# Surrogate-model predictions for real and hypothetical materials

At the ML-r²SCAN level, amorphous SiO2/HfO2 with an oxide layer of 50% Bi and 50% Nb (remark: a learned potential made the glass; this method failed a lab check; the HfO2 is largely crystalline) shows a threshold shift of -0.432 V.